Estimated by a model fitted to DFT

| Crystal | System | Method | Remark | Result |
|---|---|---|---|---|
| monoclinic ZrO2 | first-neighbour pair formed by the Sb_Zr substitutional defect and Mg on the Zr sublattice | ML-HSE06 | shallow levels aren't counted | +1/-1 charge-state transition energy above the VBM 1.23 eV |
| alpha-quartz SiO2 | silicon-site boron adjacent to vanadium in an interstitial position | ML-estimated hybrid DFT (HSE06) | - | pairing energy (> 0 is attractive) for neutral pair from neutral constituents 5.52 eV |